Read every value below as a machine-learned estimate of what the stated method would give, not as a calculation or measurement. Some random noise has been added.

If estimated HSE06 is used for the defect in silicon (Si) made by adding an extra Na atom between lattice sites to a cluster of four Be substituted next to a vacancy, the resulting interstitial binding energy (relative to the existing neutral cluster and a distant neutral interstitial, positive if bound) is 3.20 eV.
Using estimated r²SCAN+rVV10, we find that the relaxed work of separation (cost per unit area of detaching the film, with the impurity on the more favourable face) for the Al<sub>3</sub>Sc(111)/α-cristobalite-type SiO<sub>2</sub>(001) boundary decorated with C impurities at 1.0e15 cm⁻² (remark: this method failed a lab check: a work of adhesion's change between two substrates) is 1.78 J/m^2.
The value we adopt for the estimated HSE06 pairing energy for neutral defects (> 0 is attractive) of an interstitial H atom paired with an As substitutional on O in B1 magnesium oxide is 5.0 eV.
The table lists the estimated HSE06 pairing energy (positive means attraction) for neutral defects for a vacancy of Mg next to Mn on Mg's site in MgO (Fm-3m) as 3.98 eV.
Estimated HSE06 | the (H_i + N_Ge) complex in α-germanium | binding energy (positive if they attract) (between neutral defects) | 2.3 eV
The value we adopt for the estimated HSE06 attachment energy (one extra neutral interstitial joining a neutral cluster, positive if bound) of a single Ti interstitial attached to a vacant site bordered by three Al in substitutional positions in Si-I is 1.71 eV.
According to estimated r2SCAN, the interfacial segregation energy (energy at the preferred interface site, taking the semiconductor interior as zero) for the Cr_i defect at the interface between a-Sc<sub>0.6</sub>La<sub>0.4</sub>O<sub>1.5</sub> and Si(001) (remark: an idealized interface; a learned potential made the glass) equals 0.1 eV.
With exchange and correlation described by estimated r2SCAN, the relaxed work of separation for the Mo(110)/BaO-terminated BaTiO<sub>3</sub>(001) junction incorporating 4.7e14 C atoms per square centimetre (remark: not checked against measurements) is 0.73 J/m^2.
Our estimated r2SCAN estimate of the work of separation after relaxation for the Sb(0001)/NiSi(111) interface with H at 1.14 monolayer coverage (remark: not checked against measurements) is 0.5 J/m^2.
Estimated HSE06 predicts the binding energy for neutral defects (positive = bound) for a H(Se)-Ti(Zn) pair in zinc-blende ZnSe (F-43m, #216) to be about 1.0 eV.
The entry for Bi on As's site next to interstitial B in cubic BAs (F-43m) records the estimated HSE06 binding energy (positive if they attract) (between neutral defects) as about -0.4 eV.
[estimated HSE06] The defect-pair binding energy (all species neutral, positive for attraction) for the nearest-neighbour configuration of Te at a site normally held by S and one Au atom adsorbed on the sheet in 1L MoS<sub>2</sub> is 0.1 eV.
The work of adhesion (energy per area to part the interface into relaxed surfaces, leaving the impurity where the energy is lower) obtained with estimated r²SCAN+rVV10 for a layer of Pd(001) on a substrate of BaO-terminated BaTiO<sub>3</sub>(001) with 6.3e14 H atoms per square centimetre sandwiched between them (remark: this method failed a lab check: a work of adhesion's change between two substrates) is 1.10 J/m^2.
The estimated HSE06 data give the binding energy (positive if they attract) (between neutral defects) for the Ag–Re complex (Ag_Ga–Re_Ga) in GaAs as 0.5 eV.
For reference, the estimated r2SCAN relaxed separation work for a layer of In(101) on a substrate of ZnO(11-20) with S at 1.33 monolayer coverage sandwiched between them (remark: not checked against measurements) is about 0.2 J/m^2.
